Every entry in this file is a machine-learned estimate of what the listed functional would return, not a calculated or measured result. Some random noise has been added.

The ML-DFT (r2SCAN) functional places the interface segregation energy (lowest-energy interface site minus semiconductor bulk site) for the Al (fcc)/Ge(001) heterointerface hosting an interstitial Ni atom (remark: an idealized interface) at about -2.3 eV.
In the ML-DFT (r2SCAN) description of an interface holding H at 0.44 monolayer coverage between Ir(111) and B-ended TiB2(0001) (remark: not checked against measurements), the work of separation after relaxation is about 1.87 J m⁻².
In ML-DFT (r2SCAN), the energy of segregation (dopant at the optimal interface site minus dopant in the semiconductor) associated with an interstitial Na atom at the interface that Si(001) forms with Y2Au (remark: an idealized interface) is -1.06 eV.
We consider the Zn2AsV cluster in silicon (Si), for which the ML-hybrid DFT (HSE06) total neutral-cluster binding energy is about 4.76 eV.
For reference, the ML-r2SCAN+rVV10 relaxed adhesion energy (work per area to split the interface, minimized over which surface keeps the impurity) for CuAu(101) deposited over 5.6 atoms of Cl per square nanometre on Nb2C(01-11) (remark: this method has passed no lab check, and failed one on pairs that react) is about 0.6 J m⁻².
Modelling the Fe_{i}-H_{Ge} associate in zinc-blende Si0.5Ge0.5 (ordered mixed crystal) with ML-hybrid DFT (HSE06), one finds that the complex binding energy for neutral defects (isolated defects minus complex) is 3.1 eV.
As for an interface holding C at 3.7 atoms per nm² between Pt(001) and LiNbO3(11-20) (remark: this method failed a lab check: a work of adhesion's change between two substrates), the interfacial work of separation with ML-r2SCAN+rVV10 comes out at 0.53 J m⁻².
Note that the ML-hybrid DFT (HSE06) neutral-state binding energy for a single Fe adatom immediately neighbouring N at a site normally held by Mo in 1L-MoTe2 is about 2.4 eV.
For a system consisting of the Tl(0001)/TaC(001) boundary decorated with 5.0 S atoms per square nanometre (remark: this method has passed no lab check, and failed one on pairs that react), the ML-r2SCAN+rVV10 relaxed separation work is 0.8 J m⁻².
As for Zn at an interstitial site where Re meets Si(001) (remark: an idealized interface), the interface segregation energy (lowest-energy interface site minus semiconductor bulk site) with ML-DFT (r2SCAN) comes out at about -2.0 eV.
Note on the Pb(111)-on-MgF2(110) interface carrying O at 1.29 monolayer coverage (remark: this method failed a lab check: a work of adhesion's change between two substrates): work of separation after relaxation with ML-r2SCAN+rVV10 is 0.7 J m⁻².
Using ML-DFT (r2SCAN), we find that the dopant segregation energy (best interface site relative to the semiconductor interior, negative if the interface is preferred) for an extra Cr atom between lattice sites at an interface site in the Ni3Ge/SiGe(001) stack (remark: an idealized interface) is -1.85 eV.
